Estimates, from a fitted model

Columns: ML-estimated average atomic volume [Å³]; ML-estimated maximum zone-centre phonon frequency [cm⁻¹]
Gd₆I₅O₃, 26.4 390
InAs₂HS₇, 22.9 1100
TbAgMo2O8, 13.81 900
AlNa₂, 29.3 270
Ga₄AsH₁₀Se₂Cl₃, 17.38 2100
AgBaSeF, 22.2 250
La11Mn3Te18, 30.5 180
Li₁₀AlN₂OF₅, 9.19 800